Machine-learning estimates, not calculations

Pm-3m NiAl(111) on P6_3/mmc Re(0001) by estimated r2SCAN+rVV10 -> W_sep 4.22 J m⁻²
I-42d SiO2(001) on Ibam SiS2(010) by estimated r2SCAN+rVV10 -> W_sep 0.47 J m⁻²
Cmcm Pd3S(110) on Pnma BiCuS2(001) by estimated r2SCAN+rVV10 (remark: this method failed a lab check: work of separation) -> W_sep 1.3 J m⁻²
P-6m2 NbN(10-10) on P6_3/mmc Na3Sb(10-10) by estimated r2SCAN+rVV10 (remark: this method failed a lab check: work of separation) -> W_sep 0.71 J m⁻²
Be(0001) on NbN(001) by estimated r2SCAN+rVV10 (remark: this method has passed no lab check, and failed one on pairs that react) -> W_sep 2.09 J m⁻²
P6_3/mcm Hf5Al3N(0001) on P6/mmm NbB2(0001) by estimated r2SCAN+rVV10 -> W_sep 4.93 J m⁻²
Pm-3m Ti3AlN(100) on Im-3m Na(110) by estimated r2SCAN+rVV10 -> W_sep 1.02 J m⁻²
Pm-3m LiTl(100) on I4/mmm In(101) by estimated r2SCAN+rVV10 -> W_sep 1.17 J m⁻²